{"compound": "Ag3PdGaO4", "space_group": "P4/nmm, no. 129", "method": "ML-DFT-HSE06", "estimated band-gap energy [eV]": 1.10}
{"compound": "Na4In3BiSe8", "space_group": "R-3m, no. 166", "method": "ML-DFT-HSE06", "estimated band-gap energy [eV]": 1.48}
{"compound": "P2S3", "space_group": "I2_13, no. 199", "method": "ML-DFT-HSE06", "estimated band-gap energy [eV]": 3.40}
{"compound": "MnNb3Se6", "space_group": "P6_322, no. 182", "method": "ML-DFT-HSE06", "estimated band-gap energy [eV]": 0.00}
{"compound": "Cs4MgZn3Co4Br24", "space_group": "Imma, no. 74", "method": "ML-DFT-HSE06", "estimated band-gap energy [eV]": 1.26}
{"compound": "Mg6CaZr(BO3)6", "space_group": "Pmn2_1, no. 31", "method": "ML-DFT-HSE06", "estimated band-gap energy [eV]": 6.35}
{"compound": "HgInF5", "space_group": "I4/mmm", "method": "ML-DFT-HSE06", "estimated band-gap energy [eV]": 3.86}
{"compound": "Zr2AlInSi2", "space_group": "P4mm, no. 99", "method": "ML-DFT-HSE06", "estimated band-gap energy [eV]": 0.00}
{"compound": "LaTiO3", "space_group": "Pnma", "method": "ML-DFT-HSE06", "estimated band-gap energy [eV]": 1.80}
{"compound": "Ga2SbAs", "space_group": "P-4m2, no. 115", "method": "ML-DFT-HSE06", "estimated band-gap energy [eV]": 0.57}
{"compound": "K2LaSbTe4", "space_group": "P2/m, no. 10", "method": "ML-DFT-HSE06", "estimated band-gap energy [eV]": 1.76}
{"compound": "CuThNTe", "space_group": "P-3m1, no. 164", "method": "ML-DD-r2SCANH with spin-orbit coupling", "estimated band-gap energy [eV]": 1.08}
{"compound": "La6BiSn3As2", "space_group": "C2/m, no. 12", "method": "ML-DFT-HSE06", "estimated band-gap energy [eV]": 0.00}
{"compound": "Mn2Al3Si3O13", "space_group": "P2_1/m, no. 11", "method": "ML-DFT-HSE06", "estimated band-gap energy [eV]": 2.35}
{"compound": "HfNF", "space_group": "Pmmn, no. 59", "method": "ML-GW (G0W0@r2SCAN)", "estimated band-gap energy [eV]": 3.93}
{"compound": "Mg2CaTe3", "space_group": "Cc, no. 9", "method": "ML-DFT-HSE06", "estimated band-gap energy [eV]": 3.32}
{"compound": "Al2GaCuBS6", "space_group": "C2", "method": "an ML model of an optimally tuned hybrid with spin-orbit coupling", "estimated band-gap energy [eV]": 3.09}
{"compound": "SrAgAs", "space_group": "I4_1/a, no. 88", "method": "ML-GW (G0W0@r2SCAN)", "estimated band-gap energy [eV]": 0.71}
{"compound": "Ag2Si2O5", "space_group": "Pbcm", "method": "ML-GW (G0W0@r2SCAN)", "estimated band-gap energy [eV]": 3.87}
{"compound": "Mg3TaO5", "space_group": "P2/c", "method": "ML-GW (G0W0@r2SCAN)", "estimated band-gap energy [eV]": 1.94}
{"compound": "Ti5Si21Sn14C40", "space_group": "F-43m, no. 216", "method": "an ML model of an optimally tuned hybrid", "estimated band-gap energy [eV]": 1.60}
{"compound": "La2MgAlSe5", "space_group": "Cmc2_1, no. 36", "method": "ML-DFT-HSE06", "estimated band-gap energy [eV]": 0.00}
{"compound": "Ba9La2S12", "space_group": "P312, no. 149", "method": "ML-DFT-HSE06", "estimated band-gap energy [eV]": 3.20}
{"compound": "BaSrGd2O4F2", "space_group": "Pnma, no. 62", "method": "ML-DFT-HSE06", "estimated band-gap energy [eV]": 5.36}
{"compound": "SrZr2Te4", "space_group": "Cmcm, no. 63", "method": "ML-DFT-HSE06", "estimated band-gap energy [eV]": 0.00}
{"compound": "YBiHgO4", "space_group": "P6_3/mmc, no. 194", "method": "ML-DFT-HSE06", "estimated band-gap energy [eV]": 2.66}
{"compound": "Pb(PF6)F", "space_group": "P-1", "method": "ML-DFT-HSE06", "estimated band-gap energy [eV]": 7.32}
{"compound": "Sr2InRhO6", "space_group": "Fm-3m", "method": "ML-DFT-HSE06", "estimated band-gap energy [eV]": 0.75}
{"compound": "NaAg2Br3", "space_group": "Pmmn", "method": "ML-DFT-HSE06", "estimated band-gap energy [eV]": 2.83}
{"compound": "VInSeO", "space_group": "Pnnm, no. 58", "method": "ML-DFT-HSE06", "estimated band-gap energy [eV]": 0.00}
{"compound": "Sr2CdO2I2", "space_group": "C222_1, no. 20", "method": "ML-DFT-HSE06", "estimated band-gap energy [eV]": 3.89}
{"compound": "RbIn2AgSe4", "space_group": "P2/m, no. 10", "method": "ML-DFT-HSE06", "estimated band-gap energy [eV]": 0.64}